Machine-learning estimates, not calculations

L10 MnPt(101)/monoclinic Te2O5(10-1) interface by ML-estimated r2SCAN+rVV10 (remark: this method failed a lab check: work of separation) => interfacial work of separation 2.25 J/m²
cubic Laves phase PrPt2(110)/monoclinic Bi2In4S9(100) interface by ML-estimated r2SCAN+rVV10 (remark: this method failed a lab check: work of separation) => interfacial work of separation 1.45 J/m²
P4/mmm TiAl(101) on C2/m CoGe(100) by ML-estimated r2SCAN+rVV10 => interfacial work of separation 3.46 J/m²
cubic ZrC(100)/hexagonal C(0001) interface by ML-estimated r2SCAN+rVV10 => interfacial work of separation 0.42 J/m²
hexagonal WN(0001)/orthorhombic CsS(010) interface by ML-estimated r2SCAN+rVV10 (remark: this method failed a lab check: work of separation) => interfacial work of separation 1.67 J/m²
cubic FeCo(110)/orthorhombic RuSb2(010) interface by ML-estimated r2SCAN+rVV10 (remark: this method failed a lab check: work of separation) => interfacial work of separation 2.3 J/m²
hexagonal Mg(0001)/β-W(100) interface by ML-estimated r2SCAN+rVV10 => interfacial work of separation 2.87 J/m²
orthorhombic Pd2B(101)/cubic GaP(110) interface by ML-estimated r2SCAN+rVV10 (remark: this method failed a lab check: work of separation) => interfacial work of separation 1.48 J/m²
Fm-3m Ni(111) on P-3m1 HfSe2(0001) by ML-estimated r2SCAN+rVV10 (remark: this method failed a lab check: work of separation) => interfacial work of separation 1.18 J/m²
L10 MnPt(101)/orthorhombic Ir3Si4(100) interface by ML-estimated r2SCAN+rVV10 => interfacial work of separation 3.15 J/m²
cubic TmMg(100)/rhombohedral BaTiF6(10-10) interface by ML-estimated r2SCAN+rVV10 (remark: this method failed a lab check: work of separation) => interfacial work of separation 2.1 J/m²
TaN(11-20) (P-6m2)/bcc Li(110) interface by ML-estimated r2SCAN+rVV10 => interfacial work of separation 2.55 J/m²
fcc Ag(110)/cubic RuAl(100) interface by ML-estimated r2SCAN+rVV10 => interfacial work of separation 2.91 J/m²
tetragonal CaHCl(001)/orthorhombic La3TaO7(001) interface by ML-estimated r2SCAN+rVV10 => interfacial work of separation 0.4 J/m²
cubic VH2(111)/hexagonal Re(0001) interface by ML-estimated r2SCAN+rVV10 => interfacial work of separation 3.99 J/m²
hexagonal SrAs(10-10)/cubic CsAu(110) interface by ML-estimated r2SCAN+rVV10 => interfacial work of separation 0.72 J/m²
tetragonal WSi2(101)/fcc Cu(110) interface by ML-estimated r2SCAN+rVV10 => interfacial work of separation 3.22 J/m²
tetragonal Cr5B3(101)/orthorhombic Ba3P4(010) interface by ML-estimated r2SCAN+rVV10 (remark: this method failed a lab check: work of separation) => interfacial work of separation 2.22 J/m²
I41/amd YSi2(101) on P-3m1 La2O2S(01-11) by ML-estimated r2SCAN+rVV10 (remark: this method failed a lab check: work of separation) => interfacial work of separation 1.27 J/m²
orthorhombic Mg2SiO4(100)/orthorhombic TlF3(010) interface by ML-estimated r2SCAN+rVV10 => interfacial work of separation 1.27 J/m²
Immm Nb3B4(001) on Pmmn Ag3Sn(100) by ML-estimated r2SCAN+rVV10 => interfacial work of separation 2.96 J/m²
body-centered tetragonal In(101)/orthorhombic CsO(010) interface by ML-estimated r2SCAN+rVV10 (remark: this method failed a lab check: work of separation) => interfacial work of separation 0.53 J/m²
Fd-3m LaPt2(111) on R-3c Ga2O3(01-12) by ML-estimated r2SCAN+rVV10 (remark: this method failed a lab check: work of separation) => interfacial work of separation 2.64 J/m²
α-Pa(110)/rhombohedral In6WO12(0001) interface by ML-estimated r2SCAN+rVV10 (remark: this method failed a lab check: work of separation) => interfacial work of separation 4.18 J/m²